{"formula": "CaCoBN", "sg": "P4/nmm", "case": "(001) surface", "xc": "ML-r²SCAN", "surface energy [J/m²]": 1.0}
{"formula": "orthorhombic CaNa2P2Zn", "sg": "Pna21, orthorhombic", "xc": "ML-r²SCAN", "energy of formation [eV per atom]": -0.8}
{"formula": "monoclinic La2MgMn2O18Ti4V3", "sg": "P21/m, monoclinic", "xc": "ML-r2SCAN+U", "estimated band gap [eV]": 0.9}
{"formula": "monoclinic B3FMg5O9", "sg": "Cm, monoclinic", "case": "F interstitial migration, ion charge: -1, path: the easiest", "xc": "ML-HSE06 on a learned potential's paths", "migration barrier [eV]": 0.2}
{"formula": "monoclinic O4VW", "sg": "Pc, monoclinic", "xc": "ML-HSE", "electronic permittivity": 7.7}
{"formula": "monoclinic CeCrOS2", "sg": "C2/m, monoclinic", "xc": "ML-r²SCAN", "estimated band gap [eV]": 0.0}
{"formula": "FeScCo metallic glass (atomic ratio Fe:Sc:Co = 70:17:13)", "xc": "ML-r²SCAN", "remark": "a learned potential made the glass; the modulus is about 15% above a fully relaxed glass's", "Young's modulus [GPa]": 116}
{"formula": "Ta2NbO7F", "sg": "Cmmm", "xc": "ML-r²SCAN", "mean electron mass [electron masses]": 0.6}
{"formula": "tetragonal KRb7Te8Ti2", "sg": "I4/m, tetragonal", "xc": "ML-r²SCAN", "estimated band gap [eV]": 1.4}
{"formula": "monoclinic Ba2Sb2Se5(0 0 1) slab", "sg": "P21, monoclinic", "xc": "ML-r²SCAN", "ionization potential [eV]": 5.1}
{"formula": "R-3m PtCoO2(0001) on Pm-3m SrTiO3(100)", "xc": "ML-r2SCAN+rVV10 with HSE06 band edges", "remark": "this method failed a lab check", "electron barrier [eV]": 0.7}
{"formula": "Ni2B2Ir4Pt3", "sg": "C2/m", "xc": "ML-r²SCAN", "bulk modulus [GPa]": 275}